ML-r2SCAN predicts that the (40-1) surface of Er3O4I (C2/c) has an energy of filled surface states above the top of the valence band of 0.6 eV.
ML-r2SCAN gives the AcO17ScY4Zr4 (100) surface (P4bm, tetragonal) an energy of filled surface states above the top of the valence band of 0.33 eV.